Q: What does an ML model of the study of adsorption in HSE06 (starting from r2SCAN's structures) give for the (001) surface plane of Na5Ta12C20 in C2/m, #12?
A: The CH3 adsorption energy (HSE06) is 0.5 eV.